Learned estimates of DFT results for possibly hypothetical materials (not simulated directly).

compound  symmetry  method  result
YFe4Si6  I-42m  ML-r2SCAN  smallest principal Drude plasma energy ħω_p 0.58 eV
Ce$_{2}$CrNi$_{2}$O$_{9}$Zn  I$\bar{4}$m2  ML-r2SCAN+U  volume magnetization μ$_{0M}$ 0.158 T
Rb2Sn(BO3)2  R-3m  ML-r2SCAN  electron effective mass in the ab plane 0.51 mₑ
GaAsO3  Aem2  ML-r2SCAN+U  max. phononic bandgap width 39 cm⁻¹